ML estimates (not simulated directly)

[ML-r2SCAN] monoclinic ordered Cs0.25Na0.75ReO4 in C2: bulk elastic modulus = 21.4 GPa
[ML-r2SCAN] orthorhombic HfBaSeS2 in Pnma, 300 K: lattice thermal conductivity without isotope scattering = 1.66 W/(m·K)
[ML-r²SCAN+rVV10] monoclinic Na2B2O8H4 in P21/c: hole effective mass mp* = 11.9 m_0
[ML-r2SCAN] Au7MnZn2 in I4/mmm: predicted energy gap = 0.00 eV